Approximate values: calculated results with some random noise added.

Our approximate PBE0 estimate of the binding energy of the complex ((Sr_Hf–Va_O)^4- from Sr_Hf^2- + Va_O^2-, > 0 is attractive) for the (Va_O–Sr_Hf) defect complex in polar orthorhombic HfO2 (No. 29) is about 0.40 eV.
Turning to the (Be_Si–B_Si) defect complex in 4H-SiC, the approximate HSE06 binding energy of the complex (neutral defects, > 0 is attractive) amounts to 0.60 eV.
[approximate r²SCAN+rVV10] The unrelaxed work of separation W_sep for monolayer PtTe2 on Ag(111) is about 0.9 J m-2.
Applied to the Si0.75Ge0.25/Si(110) heterojunction with Tl on an interfacial Ge or Si site (1.19·10¹⁴ at./cm²) (remark: the alloy is an ordered stand-in), approximate r2SCAN gives the interfacial segregation energy (Si bulk reference) as -0.10 eV.
